At the ML-DFT-r2SCAN level, the (31-1) surface of Ca7ZnHg3GeP6 (C2/m) shows an ionization energy of 3.65 eV.
At the ML-r²SCAN+U level, the (001) surface of MnB2O4 (Pbcn) shows an ionization energy of 5.63 eV.
At the ML-DFT-r2SCAN level, the (100) tetragonal Na$_{2}$CaGeS$_{4}$ surface (I$\bar{4}$2m) shows an ionization energy of 6.53 eV.
At the ML-r²SCAN+U level, the (20$\bar{1}$) monoclinic InWO$_{4}$ surface (C2/m) shows an ionization energy of 5.54 eV.